Machine-learning estimates, not calculations

* cubic AlAs, beryllium replacing an aluminum atom next to a lithium atom occupying an aluminum site: ML-estimated HSE06 binding energy evaluated at the valence band's top 0.21 eV
* orthorhombic Si2N2O, Ni interstitial beside a Fe atom at an interstitial site: estimated HSE06 pair binding energy at total charge +1 0.52 eV
* HfSiO4 in I41/amd, substitutional In on the Si site adjacent to the La-on-Si substitution: ML-predicted HSE06 binding energy evaluated at the valence band's top 0.04 eV
* 4H-SiC, Au on Si's site next to F on C's site: ML-predicted HSE06 stabilization energy of the pair in Au_Si(-1) + F_C(+3) → Au_Si–F_C(+2) 3.12 eV